These calculated values have been blurred a little, so none is exact.

This section concerns the (Ge$_{Si}$ + Au$_{Si}$) complex in c-Si, whose (0/-1) level relative to the valence band maximum in approximate r²SCAN is 0.28 eV.
Result for the (C$_{i}$ + C$_{Si}$) complex in 4H-SiC, approximate r²SCAN level, (+2/+1) level relative to the valence band maximum: about 0.7 eV.
Property: (+1/0) level relative to the valence band maximum; system: Ca on Ga's site next to In on Ga's site in wurtzite GaN (P63mc); approximate r²SCAN value: -0.13 eV.
System: the (Sn$_{In}$ + N$_{O}$) complex in ZnGaInO$_{4}$ (P2/m, chemically ordered alloy); functional: approximate PBE0; (+1/0) level relative to the valence band maximum: 1.4 eV.
The approximate r²SCAN data give the (+1/0) level relative to the valence band maximum for the (Zn$_{Ga}$ + As$_{N}$) complex in wurtzite GaN (remark: As_N–Zn_Ga can rearrange into a lower defect) as 0.4 eV.
System: the (V$_{O}$ + Al$_{Sn}$) complex in rutile SnO$_{2}$ (P4$_{2}$/mnm) (remark: at or just beyond a band edge in HSE06); functional: approximate PBE0; (+1/0) level relative to the valence band maximum: about 3.33 eV.
For the (V$_{B}$ + Be$_{B}$) complex in c-BAs, approximate HSE06 gives the (-2/-3) level relative to the valence band maximum as about 1.44 eV.
Applied to the (P$_{N}$ + Mg$_{Ga}$) complex in wurtzite GaN (P6$_{3}$mc) (remark: Mg_Ga–P_N can rearrange into a lower defect), approximate HSE06 gives the (0/-1) level relative to the valence band maximum as about 1.44 eV.
The approximate HSE06 number for the (0/-1) level relative to the valence band maximum of the (V$_{N}$ + Al$_{B}$) complex in h-BN (P6$_{3}$/mmc) (remark: Al_B–v_N(-1) has rearranged away from the named sites) is about 3.92 eV.
Approximate r²SCAN | the (H$_{i}$ + C$_{N}$) complex in wurtzite AlN (P6$_{3}$mc) (remark: C_N–H_i(+4) may not be converged) | (+4/+1) level relative to the valence band maximum | -0.27 eV
Approximate PBE0 | the (Zn$_{Al}$ + C$_{O}$) complex in α-Al$_{2}$O$_{3}$ (R$\bar{3}$c) | (+1/-1) level relative to the valence band maximum | 4.08 eV
Checked the approximate r²SCAN (+5/+4) level relative to the valence band maximum for the (N$_{O}$ + Ge$_{Zr}$) complex in monoclinic ZrO$_{2}$ (remark: Ge_Zr–N_O(+5) has rearranged away from the named sites) and got about 0.38 eV.
[approximate r²SCAN] The (0/-2) level relative to the valence band maximum for Ge on Al's site next to Mg on Al's site in wurtzite AlN (P63mc) is about 4.85 eV.
When the (H$_{i}$ + Ti$_{Hf}$) complex in polar orthorhombic HfO$_{2}$ (Pca2$_{1}$) is treated with approximate PBE0, the (+2/+1) level relative to the valence band maximum is about 0.5 eV.
Going by approximate HSE06, the (+1/0) level relative to the valence band maximum for the (Si$_{Ge}$ + N$_{O}$) complex in quartz-type GeO$_{2}$ should be about 1.79 eV.
